(001)-oriented tetragonal Ge3Au2Hg2Cd4 surface in I4/mmm by an ML model of the study of adsorption in HSE06 (starting from r2SCAN's structures) → HSE06 adsorption energy of CO 0.02 eV
F-43m BeS(110)/P6222 NbGe2(0001) stack by ML-r2SCAN+rVV10 (remark: this method failed a lab check) → interfacial work of separation 0.89 J/m2